At the ML-r²SCAN level, the As–Co antisite pair in orthorhombic Co₃As (cobalt arsenide) in Cmcm (charge: 0) shows an energy to exchange two nearby atoms of 2.29 eV.

According to ML-r²SCAN, hexagonal SrPtO₃ (strontium platinum oxide) in P6₃mc has a hole mass of 2.61 m_e.

According to ML-r2SCAN+rVV10, monoclinic YKSiTe₄ in P2₁ has an electron effective mass of 0.76 m_e.

At the ML-r²SCAN level, triclinic Hf₆Na₁₀K₅B₁₈C₁₂ in P-1 shows a bulk modulus of 42.8 GPa.

According to ML-HSE06, the (001) triclinic C₂₆H₃₄N₂O₄S₄ surface in P-1 (from the bulk band edges) has an ionization potential of 5.41 eV.

According to ML-r2SCAN+rVV10, a KHoS₂(10-14)/K₂PtS₂(001) junction (remark: this method failed a lab check) has a work of separation of 0.44 J/m².

According to ML-DD-RSH-CAM, Hᵢ in cubic Cu₃NbTe₄ (copper niobium telluride) in P-43m (remark: further charges may be stable) has a transition level above valence band (+1/0) of 0.55 eV.

At the ML-r²SCAN level, La5Y5Sb2P8 in F-43m shows a bulk modulus of 72 GPa.

According to ML-r²SCAN, triclinic C₁₂H₂₄MgO₂ in P-1 has an electronic permittivity by r2SCAN of 2.42.

At the ML-HSE06 level, tetragonal Mn₂TiZrCa₄O₁₂ in I-4 shows an electronic permittivity of 5.35.

At the ML-r2SCAN+rVV10 level, platinum(111) bonded to barium tungstate (001) (remark: this method failed a lab check) shows a work of separation of 0.69 J/m².

At the ML-evGW0 level, cubic BaLiSiAgS₄ in F-43m shows an estimated band gap of 3.49 eV.

According to ML-r²SCAN, an Al₃Pt/a-ZrO₂ stack, with 7 O/nm² at the interface (remark: a learned potential made the glass; this method failed a lab check) has an effective work function of 3.56 eV.

According to ML-r²SCAN, CdSnP14 in Pnma has an electron effective mass of 1.08 m_e.

At the ML-r2SCAN with hybrid band edges level, an a-Ba₂In₂O₅/gallium nitride stack (remark: a learned potential made the glass; this method failed a lab check) shows an electron barrier of -0.13 eV.

According to ML-r2SCAN+rVV10, P4/nmm SnO(001) on P-1 HfZrO4(110) [baddeleyite (110)] (remark: this method failed a lab check) has a work of separation of 0.54 J/m².